formula & functional & remark & effective work function [eV] \\
\hline
crystalline MoTi in contact with a-SiO$_{2}$ & ML-r2SCAN & a learned potential made the glass; this method failed a lab check & 3.96 \\
largely disordered Zn3Ir on amorphous ZrO2 with 2 O/nm² between them & ML-r2SCAN & a learned potential made the glass; this method failed a lab check & 4.32 \\
AlSr in contact with a-ZrO$_{2}$ & ML-r2SCAN & a learned potential made the glass; this method failed a lab check & 3.55 \\
crystalline IrBe in contact with a-Al$_{2}$O$_{3}$ & ML-r2SCAN & a learned potential made the glass; this method failed a lab check & 4.76 \\
Co$_{3}$Ni in contact with a-HfO$_{2}$ & ML-r2SCAN & a learned potential made the glass; this method failed a lab check & 4.29 \\
RuTi in contact with a-SiO$_{2}$ & ML-r2SCAN & a learned potential made the glass; this method failed a lab check & 3.91 \\
Ir$_{3}$Re in contact with a-Al$_{2}$O$_{3}$ & ML-r2SCAN & a learned potential made the glass; this method failed a lab check & 4.88 \\
Ir$_{3}$Ba in contact with a-SiO$_{2}$ & ML-r2SCAN & a learned potential made the glass; this method failed a lab check & 3.03 \\
GaTi in contact with a-Al$_{2}$O$_{3}$, interfacial oxygen 7 nm⁻² & ML-r2SCAN & a learned potential made the glass; this method failed a lab check & 4.49 \\
crystalline W$_{3}$ReC$_{4}$ in contact with a-Al$_{2}$O$_{3}$, interfacial oxygen 7 nm⁻² & ML-r2SCAN & a learned potential made the glass; this method failed a lab check & 4.95 \\
VGa on amorphous Al2O3 with 2 O/nm² between them & ML-r2SCAN & a learned potential made the glass; this method failed a lab check & 4.46 \\
VW in contact with a-ZrO$_{2}$ & ML-r2SCAN & a learned potential made the glass; this method failed a lab check & 3.96 \\